Machine-learning estimates, not calculations

crystal & theory & remark & work of separation [J/m²] \\
\hline
film of Cu$_{2}$HgSiS$_{4}$(010) on Cu$_{2}$MgSiSe$_{4}$(010) & estimated r2SCAN+rVV10 & - & 0.7 \\
Ir(001)/ZnF$_{2}$(110) interface & estimated r2SCAN+rVV10 & this method failed a lab check: a work of adhesion's change between two substrates & 0.8 \\